Approximate values: calculated results with some random noise added.

Within the approximate r²SCAN+rVV10 approximation, the interfacial work of separation for monoclinic Li3TaO4(001) on top of 3R-CuCrO2(1-102) takes the value 1.52 J m-2.
The approximate r²SCAN+rVV10 prediction for the interfacial work of separation of orthorhombic PtSi(101) on top of tetragonal AgGaS2(110) (remark: this method failed a lab check: work of separation) is about 0.71 J m-2.
For rhombohedral Ca2Pt3O8(0001) on top of cubic ZrO2(111), the approximate r²SCAN+rVV10 interfacial work of separation is about 0.8 J m-2.
The approximate r²SCAN+rVV10 interfacial work of separation for cubic CdTe(110) on top of cubic ZnS(110) is about 0.1 J m-2.
For rhombohedral NaHoS2(10-14) on top of tetragonal AlInP2(001) [zincblende (100)], the interfacial work of separation expected from approximate r²SCAN+rVV10 is about 1.14 J m-2.
The approximate r²SCAN+rVV10 value of the interfacial work of separation for rhombohedral BaTiO3(11-20) on top of tetragonal CuInS2(110) is about 1.41 J m-2.
This section concerns cubic NbC(100) on top of tetragonal ZrAl3(001), whose interfacial work of separation in approximate r²SCAN+rVV10 is 2.4 J m-2.
If you need the interfacial work of separation for Fm-3m GeTe(100) on P-3m1 TiS2(0001), approximate r²SCAN+rVV10 gives 0.68 J m-2.
In approximate r²SCAN+rVV10, the interfacial work of separation associated with rhombohedral ZnSnO3(11-20) on top of monoclinic Ga2Se3(010) is 0.7 J m-2.
For CaMoO4(112) covered by Pd(111) (remark: this method failed a lab check: a work of adhesion's change between two substrates), the interfacial work of separation at the approximate r²SCAN+rVV10 level of theory is about 1.22 J m-2.
For the interfacial work of separation of F-43m BAs(111)B on I41/amd ZrSiO4(100), approximate r²SCAN+rVV10 yields 1.2 J m-2.
The interfacial work of separation obtained with approximate r²SCAN+rVV10 for rhombohedral MgPSe3(0001) on top of monoclinic ZnSiO3(100) is about 0.71 J m-2.
